Surrogate-model predictions

{"formula": "argutite (GeO2)", "case": "extra Cr atom between lattice sites adjacent to Na at a site normally held by Ge", "xc": "ML-predicted HSE06", "neutral binding energy [eV]": 7.51}
{"formula": "bixbyite In2O3", "case": "Mo_In substitutional defect paired with one S atom in place of a host O atom at nearest-neighbour distance", "xc": "surrogate HSE06", "neutral complex dissociation energy [eV]": 0.27}
{"formula": "zinc-blende InP", "case": "substitutional C on the P sublattice diffusing with a P vacancy, q = -2", "xc": "ML-predicted r2SCAN", "energy barrier for diffusion (excluding formation) [eV]": 2.17}
{"formula": "zinc-blende CdTe", "case": "diffusing Si interstitials with charge +4", "xc": "estimated r2SCAN", "long-range migration barrier [eV]": 1.34}
{"formula": "orthorhombic NiSi", "case": "substitutional Ca on the Ni sublattice diffusing with a Ni vacancy", "xc": "ML-estimated r2SCAN", "migration barrier [eV]": 2.54}
{"formula": "wurtzite GaN", "case": "C_Ga-Y_Ga complex", "xc": "ML-HSE06", "remark": "shallow levels aren't counted", "charge transition level (+1/0) below the conduction band minimum [eV]": 0.16}
{"formula": "monoclinic ZrO2", "case": "Si on Zr's site next to interstitial Mn", "xc": "estimated HSE06", "energy lowering upon pairing, Si_Zr(0) + Mn_i(0) → Si_Zr–Mn_i(0) [eV]": 1.05}
{"formula": "InGaZnO4", "sg": "P2/m", "case": "Ca on In's site next to Zn on Ga's site, an ordered alloy", "xc": "ML-estimated HSE06", "binding energy (positive if they attract) (Ca_In(-1) + Zn_Ga(0) → Ca_In–Zn_Ga(-1)) [eV]": 0.1}